Machine-learning estimates, not calculations

monoclinic HfO2, complex formed by fluorine at the oxygen position and lanthanum at the hafnium position (F_{O}–La_{Hf}); surrogate HSE (remark: shallow levels aren't counted); (0/1+) charge transition level above the VBM: 0.51 eV
AlN, complex formed by silver at the aluminum position and a chromium interstitial (Ag_{Al}–Cr_{i}); ML-predicted HSE (remark: shallow levels aren't counted); (0/1+) charge transition level above the VBM: 1.51 eV
HfSiO4 [I41/amd, No. 141], complex formed by lanthanum at the hafnium position and manganese at the hafnium position (La_{Hf}–Mn_{Hf}); surrogate HSE (remark: shallow levels aren't counted); (1+/2+) charge transition level above the VBM: 0.18 eV
4H-SiC, complex formed by platinum at the silicon position and the silicon vacancy (Pt_{Si}–V_{Si}); ML-estimated HSE (remark: shallow levels aren't counted); (3-/2-) charge transition level above the VBM: 2.82 eV
Si, complex formed by a chlorine interstitial and a cobalt interstitial (Cl_{i}–Co_{i}); ML-HSE (remark: shallow levels aren't counted); (1+/2+) charge transition level above the VBM: 0.57 eV
HfZrO4 [Pc], Be on Zr's site next to C on O's site, an ordered alloy; ML-estimated HSE (remark: shallow levels aren't counted); (4-/0) charge transition level above the VBM: 3.86 eV
InGaZnO4 [P2/m], N on O's site next to Sr on In's site, an ordered alloy; estimated HSE (remark: shallow levels aren't counted); (2-/1-) charge transition level above the VBM: 2.71 eV
GaN, complex formed by beryllium at the gallium position and tungsten at the gallium position (Be_{Ga}–W_{Ga}); ML-predicted HSE (remark: shallow levels aren't counted); (1+/2+) charge transition level above the VBM: 1.7 eV
α-Al2O3, complex formed by carbon at the oxygen position and tin at the aluminum position (C_{O}–Sn_{Al}); ML-predicted HSE (remark: shallow levels aren't counted); (1+/3+) charge transition level above the VBM: 2.46 eV
monoclinic Ga2O3, complex formed by arsenic at the oxygen position and a chlorine interstitial (As_{O}–Cl_{i}); estimated HSE (remark: shallow levels aren't counted); (0/2+) charge transition level above the VBM: 2.18 eV
α-BeO, complex formed by boron at the beryllium position and zinc at the beryllium position (B_{Be}–Zn_{Be}); surrogate HSE (remark: shallow levels aren't counted); (4-/3-) charge transition level above the VBM: 8.98 eV
zinc-blende BN, complex formed by beryllium at the boron position and gallium at the nitrogen position (Be_{B}–Ga_{N}); estimated HSE (remark: shallow levels aren't counted); (1+/2+) charge transition level above the VBM: 1.08 eV
alpha-quartz GeO2, complex formed by molybdenum at the germanium position and scandium at the germanium position (Mo_{Ge}–Sc_{Ge}); ML-predicted HSE (remark: shallow levels aren't counted); (1-/0) charge transition level above the VBM: 3.99 eV
2H-MoS2 [P63/mmc], B on Mo's site next to interstitial S; ML-HSE (remark: shallow levels aren't counted); (2-/1-) charge transition level above the VBM: 1.22 eV